Calculated results with some random noise added

monoclinic hafnium oxide, yttrium-tantalum pair (Y_Hf–Ta_Hf) | approximate HSE06 hybrid DFT | Eb (neutral pair from neutral constituents, positive means attraction): 4.62 eV
monoclinic HZO [No. 7], vacancy-gallium pair (V_O–Ga_Hf), an ordered alloy | approximate HSE06 hybrid DFT | (2−/3−) thermodynamic transition level above the valence band edge: 5.14 eV
4H-SiC [P63mc], S on C's site next to interstitial H | approximate HSE06 hybrid DFT | Eb (Fermi energy at mid-gap, positive means attraction): 1.1 eV
monoclinic zirconia [No. 14], vacancy-titanium pair (V_Zr–Ti_Zr) | approximate HSE06 hybrid DFT (remark: Ti_Zr–v_Zr can rearrange into a lower defect; v_Zr can rearrange into a lower defect) | Eb (Fermi energy at mid-gap, positive means attraction): 0.62 eV
hafnon (hafnium silicate), nitrogen-aluminum pair (N_O–Al_Si) | approximate HSE06 hybrid DFT (remark: Al_Si–N_O(+6) has rearranged away from the named sites; Al_Si–N_O(+6) may not be converged; Al_Si–N_O(+4) has rearranged away from the named sites) | (6+/4+) thermodynamic transition level above the valence band edge: 0.25 eV
β-Ga2O3 [C2/m], Ca on Ga's site next to N on O's site | approximate HSE06 hybrid DFT | (−/2−) thermodynamic transition level above the valence band edge: 2.75 eV
wurtzite gallium nitride [No. 186], iron-arsenic pair (Fe_Ga–As_N) | approximate HSE06 hybrid DFT | Eb (As_N• + Fe_Ga× ⇌ (As_N–Fe_Ga)•, positive means attraction): 1.36 eV
α-quartz silica [No. 154], potassium-tin pair (K_i–Sn_Si) | approximate HSE06 hybrid DFT (remark: the host may rearrange around Sn_Si–K_i(0)) | Eb (neutral pair from neutral constituents, positive means attraction): 2.95 eV
alpha-alumina, hydrogen-hafnium pair (H_i–Hf_Al) | approximate HSE06 hybrid DFT (remark: some electrons of Hf_Al(-2) may be the host's own) | Eb (Fermi energy at the conduction band edge, positive means attraction): 0.97 eV
cubic yttrium oxide [No. 206], zirconium-calcium pair (Zr_Y–Ca_Y) | approximate HSE06 hybrid DFT | Eb (Fermi energy at the conduction band edge, positive means attraction): -0.23 eV